ML estimates (not simulated directly).

tetragonal CsCdIBr2 (101) in P4/mmm, no. 123 by ML-r2SCAN meta-GGA → E_vac − E_VBM 6.35 eV
ScCo on a N-terminated diamond (001) substrate by ML-r2SCAN meta-GGA → interfacial energy γ 1.36 J m-2